Ag3Fe(PSe4)2 (C2/c, #15) (T = 300 K) was studied in ML-r2SCAN+U, where its phonon thermal conductivity equals 0.42 W/mK.

BaZnBe2(BO3)2F2 (P-3) was studied in ML-r²SCAN, where its frequency of the strongest IR mode equals 1226 cm⁻¹.

Li2Fe2O3 (C2) was studied in ML-r2SCAN+U, where its zero-point energy correction equals 65.0 meV atom⁻¹.

Cu3FeO4 (I-42m, #121) was studied in ML-r²SCAN, where its rms electron group velocity at E_F equals 1.90 ×10⁵ m/s.

hexagonal perovskite Ba5Nb4O15 was studied in ML-HSE06, where its predicted direct gap E_g^dir equals 4.22 eV.

Within ML-r2SCAN+U shifted to the HSE06 gap, CaNd2CoO5 (Immm, #71) is found to have an optical absorption edge at 1 μm⁻¹ (direct transitions only) of 3.84 eV.

Ti5In3ReGe4 (Cmce, #64) was studied in ML-r²SCAN, where its electronic DOS at the Fermi energy equals 0.545 per eV per atom.

OH3N5 (P212121) was studied in ML-r2SCAN+rVV10 shifted to the HSE06 gap, where its optical absorption edge at 1 μm⁻¹ (direct transitions only) equals 5.68 eV.

C incorporated on the Si sublattice (C_Si) in SiSe2 (P21/c, #14) (in the growth regime where the defect forms most readily) was studied in ML-r2SCAN+rVV10 with HSE06 band edges (remark: further charges may be stable), where its defect formation energy of the -1 charge state for E_F at the valence band edge equals 4.05 eV.

Within ML-r2SCAN with spin–orbit coupling, ZnIn2Te2S2 (C2, #5) is found to have a r2SCAN gap with SOC of 1.23 eV.

CsCaSn2(HPO4)2(PO4) (C2/c, #15) was studied in ML-r2SCAN+U, where its maximum phonon gap equals 1525 cm⁻¹.

Within ML-r²SCAN, Rb2SrB3CN2 (C2, #5) is found to have a net magnetic moment μ of 0.000 μ_B/atom.

RhTi4 (I4/m) was studied in ML-r²SCAN, where its solar-weighted absorptance of an optically thick sample equals 39.3 %.

Within ML-r2SCAN+rVV10 and r2SCAN, InS (R3m, #160) is found to have a largest thin-film piezoelectric coefficient e_31,f of 0.148 C/m².

Within ML-r2SCAN+rVV10, AuCr3VTe8 (P4/mmm, #123) is found to have a ν of 0.350.

LaDyAl2O6 (P-3, #147) was studied in ML-HSE06, where its R (below E_g) equals 0.103.